{"compound": "CuS2/AlAs(001) contact", "method": "ML-r²SCAN", "interfacial energy [J/m2]": -0.26}
{"compound": "TaS2/BAs(110) contact", "method": "ML-r²SCAN", "interfacial energy [J/m2]": 0.99}
{"compound": "TiSi/CdZnTe2(001) contact", "method": "ML-r²SCAN", "interfacial energy [J/m2]": 0.86}
{"compound": "IrGe/CdS(0001) contact", "method": "ML-r²SCAN", "interfacial energy [J/m2]": 1.04}
{"compound": "Hf5Si3 on AlP(110)", "method": "ML-r²SCAN", "interfacial energy [J/m2]": 0.80}
{"compound": "YIr/GaN(000-1) contact", "method": "ML-r²SCAN", "interfacial energy [J/m2]": 0.97}
{"compound": "VNi2Ga/CdTe(001) contact", "method": "ML-r²SCAN", "interfacial energy [J/m2]": 0.83}
{"compound": "CrSi/Ga2AsP(001) contact", "method": "ML-r²SCAN", "interfacial energy [J/m2]": 1.75}